Estimated by a model fitted to DFT

We ran ML-r²SCAN+rVV10 on Bi(0001) on WSi2(110) (molybdenum disilicide structure) (remark: this method has passed no lab check, and failed one on pairs that react) and found that its interfacial work of separation is 1.2 J/m2.
We ran ML-r²SCAN+rVV10 on rock-salt TmN(100) with a pyrochlore La$_2$Sn$_2$O$_7$(100) overlayer and found that its interfacial work of separation is 1.4 J/m2.
When hexagonal MoN(11-20) with a monoclinic MoO$_2$(10-1) overlayer is calculated with ML-r²SCAN+rVV10, the interfacial work of separation is 2.8 J/m2.
We ran ML-r²SCAN+rVV10 on TiSi$_2$(111) [Fddd] with an orthorhombic Pd$_3$Te$_2$(010) overlayer and found that its interfacial work of separation is 2.3 J/m2.
When Sc(0001) on Li2O(110) (antifluorite structure) is calculated with ML-r²SCAN+rVV10 (remark: this method failed a lab check: a work of adhesion's change between two substrates), the interfacial work of separation is 1.6 J/m2.
We ran ML-r²SCAN+rVV10 on Re(0001) on KBr(001) (rock salt structure) (remark: this method failed a lab check: a work of adhesion's change between two substrates) and found that its interfacial work of separation is 0.5 J/m2.
We ran ML-r²SCAN+rVV10 on tetragonal BaTiO$_3$(100) with a L12 NbRh$_3$(100) overlayer (remark: this method failed a lab check: work of separation) and found that its interfacial work of separation is 3.4 J/m2.
We ran ML-r²SCAN+rVV10 on P6/mmm MgB2(10-10) on P42/nmc ZrO2(100) (remark: this method failed a lab check: work of separation) and found that its interfacial work of separation is 2.4 J/m2.